SiO₂–Al₂O₃–HfO₂ glass (46.1 mol% SiO₂, 21.2 mol% Al₂O₃, 32.7 mol% HfO₂) by ML-r2SCAN+rVV10 (remark: a learned potential made the glass) => Young modulus 104 GPa